Surrogate-model predictions for real and hypothetical materials.

ML-r2SCAN+rVV10 gives RbLi2TlS12 (P-1, No. 2) a modulus of rigidity of 8.1 GPa.

ML-r2SCAN gives Hf2MoSi2(221) surface (P4/mbm, No. 127) a vacuum work function of 4.23 eV.

ML-r2SCAN predicts that Be5O5H (Cm, No. 8) has an ion-clamped dielectric constant (r²SCAN) of 2.90.

ML-r2SCAN+rVV10 gives a-Sn18.3In11.6Ge5.3O64.7 (remark: a learned potential made the glass) a volumetric mass density of 6.40 g/cm³.

ML-HSE06 predicts that P vacancy in CdGa3SiP5 (C2221) (remark: further charges may be stable) has a donor level (0/+1) above Ev of 1.04 eV.

ML-r2SCAN gives Hf5PTe5(010) surface (C2/m, No. 12) a vacuum work function of 3.96 eV.

an ML model of the study of adsorption in HSE06 (starting from r2SCAN+rVV10's structures) gives HoPdGe(210) surface (Pnma, No. 62) an energy of sulfur adsorption with the Heyd–Scuseria–Ernzerhof (HSE06) functional of -1.97 eV.

ML-r2SCAN predicts that SrMg4Pd (C2/m, No. 12) has a free-carrier plasma frequency of 4.68 eV.

ML-r2SCAN gives a neutral germanium-site vacancy in barium germanate (BaGeO3) (Amm2, No. 38) (Ge-rich) an energy of formation of 7.79 eV.

ML-r2SCAN with hybrid band edges gives amorphous Zn0.6Pr0.4O1.2 on Si (remark: a learned potential made the glass; this method failed a lab check; 4f levels left out) an electron injection barrier of 0.46 eV.

ML-r2SCAN gives KLiPuS3(113) surface (Cmcm, No. 63) an IP of 4.93 eV.

ML-r2SCAN+D4 gives V4GaC2P (P-6m2, No. 187) a modulus of rigidity of 142 GPa.